Machine-learning estimates, not calculations

argutite (germanium oxide), Al_Ge-Mo_Ge complex
functional: surrogate HSE06
binding energy of the complex (> 0 is attractive) for Al_Ge⁻ + Mo_Ge⁰ → (Al_Ge–Mo_Ge)⁻: 0.09 eV

θ-aluminium oxide (No. 12), Ba_Al-Mo_Al complex
functional: ML-estimated HSE06
binding energy of the complex (> 0 is attractive) for Ba_Al⁻ + Mo_Al⁰ → (Ba_Al–Mo_Al)⁻: 0.2 eV